Estimated by a model fitted to DFT

surrogate r2SCAN+rVV10 predicts that tetragonal AgAlS2(110) with a hexagonal ZrTe(11-20) overlayer (remark: this method failed a lab check: work of separation) has a work of separation of 0.96 J/m².